Surrogate-model predictions

Within ML-predicted r2SCAN+rVV10, a Pa(110) (I4/mmm)/Ru(10-11) (P6_3/mmc) stack is found to have a work of separation W_sep of 5.8 J/m2. a Pd7Se4(010) (P2_12_12)/IrO2(101) (P4_2/mnm) stack was studied in ML-predicted r2SCAN+rVV10, where its work of separation W_sep equals 1.6 J/m2. Within ML-predicted r2SCAN+rVV10, a Ni3Sn4(001) (C2/m)/CaTe(100) (Fm-3m) stack (remark: this method failed a lab check: work of separation) is found to have a work of separation W_sep of 0.7 J/m2. a WC(11-20) (P-6m2)/Hf2Te(001) (C2/m) stack was studied in ML-predicted r2SCAN+rVV10, where its work of separation W_sep equals 2.4 J/m2. Within ML-predicted r2SCAN+rVV10, P-3m1 Co2AlSi2(11-20) on P6/mmm NdGa2(10-11) is found to have a work of separation W_sep of 2.5 J/m2. Within ML-predicted r2SCAN+rVV10, Fm-3m ScSb(100) on Pm-3m TiRu(110) is found to have a work of separation W_sep of 2.7 J/m2. a LaZn(100) (Pm-3m)/V3B4(001) (Immm) stack was studied in ML-predicted r2SCAN+rVV10, where its work of separation W_sep equals 3.5 J/m2. a PdAs2(110) (Pa-3)/GeO2(100) (P4_2/mnm) stack was studied in ML-predicted r2SCAN+rVV10 (remark: this method failed a lab check: work of separation), where its work of separation W_sep equals 0.5 J/m2. Within ML-predicted r2SCAN+rVV10, a TiO2(110) (P4_2/mnm)/ZnGeAs2(101) (I-42d) stack is found to have a work of separation W_sep of 0.5 J/m2. Within ML-predicted r2SCAN+rVV10, P-6m2 WC(11-20) on P41212 TeO2(101) (remark: this method failed a lab check: work of separation) is found to have a work of separation W_sep of 2.3 J/m2. Within ML-predicted r2SCAN+rVV10, a NbRh3(100) (Pm-3m)/YMg(110) (Pm-3m) stack is found to have a work of separation W_sep of 4 J/m2. I-42m Cu2HgGeS4(110) on P-4m2 InGaSb2(001) [zincblende (100)] was studied in ML-predicted r2SCAN+rVV10, where its work of separation W_sep equals 1 J/m2. Within ML-predicted r2SCAN+rVV10, a Fe2B(001) (I4/mcm)/Sr3SiO(010) (Pnma) stack (remark: this method failed a lab check: work of separation) is found to have a work of separation W_sep of 1.9 J/m2. Within ML-predicted r2SCAN+rVV10, P213 PdGa(110) on Pnma Ca2SiO4(100) (remark: this method failed a lab check: work of separation) is found to have a work of separation W_sep of 1.2 J/m2. Within ML-predicted r2SCAN+rVV10, a VB(010) (Cmcm)/Nb5Te4(110) (I4/m) stack is found to have a work of separation W_sep of 2.5 J/m2. Within ML-predicted r2SCAN+rVV10, a Pt(110) (Fm-3m)/CuAlTe2(110) (I-42d) stack (remark: this method failed a lab check: work of separation) is found to have a work of separation W_sep of 2.5 J/m2. Within ML-predicted r2SCAN+rVV10, a Ta2N(10-10) (P-31m)/SrCaSi(001) (Pnma) stack (remark: this method failed a lab check: work of separation) is found to have a work of separation W_sep of 2 J/m2. the Cd(0001)–CoSi2(110) interface was studied in ML-predicted r2SCAN+rVV10 (remark: this method has passed no lab check, and failed one on pairs that react), where its work of separation W_sep equals 1.7 J/m2. a MoO2(001) (P4_2/mnm)/HfIr3(100) (Pm-3m) stack was studied in ML-predicted r2SCAN+rVV10, where its work of separation W_sep equals 3 J/m2. the Rh(111)–N-terminated ε-TaN-type TaN(11−21) interface was studied in ML-predicted r2SCAN+rVV10 (remark: this method has passed no lab check, and failed one on pairs that react), where its work of separation W_sep equals 3.5 J/m2. a Pd(111) (Fm-3m)/V(111) (Im-3m) stack was studied in ML-predicted r2SCAN+rVV10, where its work of separation W_sep equals 5.2 J/m2. a Cu2HgSiTe4(001) (I-42m)/LiI(100) (Fm-3m) stack was studied in ML-predicted r2SCAN+rVV10, where its work of separation W_sep equals 0.4 J/m2. Within ML-predicted r2SCAN+rVV10, a La(111) (Fm-3m)/Li3P(0001) (P6_3/mmc) stack (remark: this method failed a lab check: work of separation) is found to have a work of separation W_sep of 1 J/m2. Within ML-predicted r2SCAN+rVV10, a ThGe(100) (Fm-3m)/CuFeO2(01-12) (R-3m) stack (remark: this method failed a lab check: work of separation) is found to have a work of separation W_sep of 1.5 J/m2. Within ML-predicted r2SCAN+rVV10, the La(111)–YF3(010) interface (remark: this method failed a lab check: a work of adhesion's change between two substrates) is found to have a work of separation W_sep of 0.7 J/m2. Within ML-predicted r2SCAN+rVV10, a LaAlO3(11-20) (R-3c)/Zn2V2O7(021) (C2/m) stack is found to have a work of separation W_sep of 1.5 J/m2. a Ti6Ge5(010) (Ibam)/Nb3Te(100) (Pm-3n) stack was studied in ML-predicted r2SCAN+rVV10, where its work of separation W_sep equals 3.4 J/m2. I4/mmm WSi2(110) on Fm-3m ScSe(100) was studied in ML-predicted r2SCAN+rVV10, where its work of separation W_sep equals 1.9 J/m2. a NbGa3(101) (I4/mmm)/GeO2(10-10) (P3_121) stack was studied in ML-predicted r2SCAN+rVV10 (remark: this method failed a lab check: work of separation), where its work of separation W_sep equals 2.5 J/m2. a Bi2OS2(001) (P4/nmm)/K2PtCl4(111) (P4/mmm) stack was studied in ML-predicted r2SCAN+rVV10, where its work of separation W_sep equals 0.2 J/m2. Within ML-predicted r2SCAN+rVV10, Ca(111) on MgO(110) (rock salt structure) (remark: this method failed a lab check: a work of adhesion's change between two substrates) is found to have a work of separation W_sep of 1.7 J/m2. Within ML-predicted r2SCAN+rVV10, a Fe(110) (Im-3m)/Sb(0001) (R-3m) stack is found to have a work of separation W_sep of 1.7 J/m2.